triclinic LiNd(SeO4)2 [P-1] by ML-HSE06 => clamped-ion dielectric permittivity ε(∞) 2.91
tetragonal K4GeTe4 [I-4] by ML-HSEsol => clamped-ion dielectric permittivity ε(∞) 4.48
tetragonal silver manganese neodymium telluride (AgMn2NdTe4) [I-42m] by ML-HSE06 => clamped-ion dielectric permittivity ε(∞) 7.49
monoclinic Pb2CAuO6 [C2/m] by ML-HSE06 => clamped-ion dielectric permittivity ε(∞) 5.29
rhombohedral RaSi4W2O15 [R-3c] by ML-r²SCAN => clamped-ion dielectric permittivity ε(∞) 3.29
orthorhombic indium niobium sodium oxide (InNbNa2O6) [Pmn21] by ML-HSE06 => clamped-ion dielectric permittivity ε(∞) 3.64
tetragonal calcium hafnium zirconium oxide (Ca2HfZrO6) [P4/m] by ML-r²SCAN => clamped-ion dielectric permittivity ε(∞) 4.16
monoclinic cadmium tantalum fluoride (CdTaF7) [P21/m] by ML-HSE06 => clamped-ion dielectric permittivity ε(∞) 2.35
tetragonal strontium lead selenide (SrPb4Se5) [P-421m] by ML-r²SCAN => high-frequency dielectric constant ε_∞ (r2SCAN) 12.6
orthorhombic europium niobium oxide (EuNb2O6) [Pbcn] by ML-HSE06, on the structure from r2SCAN => optical dielectric constant ε_∞ calculated with HSE06 5.20
BaTiF6 [Fm-3m] by ML-r2SCAN+U and HSE06 => clamped-ion dielectric permittivity ε(∞) 1.95
trigonal K2Rb4As3P3O18 [P312] by ML-r²SCAN => clamped-ion dielectric permittivity ε(∞) 2.36